Surrogate-model predictions

Calculations on a tetragonal Nb₅Te₄(110)/hexagonal Os(101̄0) stack with ML-estimated r2SCAN+rVV10 yield an ideal work of separation (W_sep) of 2.5 J m-2. Calculations on Pm-3m Pd3Sn(100) on P4mm BaTiO3(100) with ML-estimated r2SCAN+rVV10 (remark: this method failed a lab check: work of separation) yield an ideal work of separation (W_sep) of 1.91 J m-2. Calculations on a cubic RhSi(100)/monoclinic Ag₂SiS₃(001) stack with ML-estimated r2SCAN+rVV10 (remark: this method failed a lab check: work of separation) yield an ideal work of separation (W_sep) of 1.28 J m-2. Calculations on an Au(001) coating on matlockite-type BiOCl(001) with ML-estimated r2SCAN+rVV10 (remark: this method failed a lab check: a work of adhesion's change between two substrates) yield a separation work of 0.42 J m-2. With ML-estimated r2SCAN+rVV10, we obtain for an In(101) coating on Co2Si-type Ni₂Si(101) (remark: this method has passed no lab check, and failed one on pairs that react) a separation work of 2.06 J m-2. With ML-estimated r2SCAN+rVV10, we obtain for Fm-3m Pb(100) on R3m NiS(02-21) an ideal work of separation (W_sep) of 1.07 J m-2. With ML-estimated r2SCAN+rVV10, we obtain for a cubic Cu(111)/orthorhombic NiB(010) stack an ideal work of separation (W_sep) of 3.07 J m-2. With ML-estimated r2SCAN+rVV10, we obtain for a Zr(0001) coating on TiO₂(100) (rutile type) (remark: this method failed a lab check: a work of adhesion's change between two substrates) a separation work of 2.78 J m-2.